| Formula | Symmetry | Theory | E_onset (direct absorption, α = 1/μm) [eV] |
|---|---|---|---|
| Fr₃LaAs₂O₈ | P3̄m1 | ML-r2SCAN shifted to the HSE06 gap | 6.1 |
| (NH4)2SiF6 | P63mc | ML-r2SCAN+rVV10 shifted to the HSE06 gap | 9.7 |
| LiScC₂N₄ | P2₁/m | ML-r2SCAN shifted to the HSE06 gap | 4.2 |
| MnCaF6 | C2/m | ML-r2SCAN+U+rVV10 shifted to the HSE06 gap | 5.5 |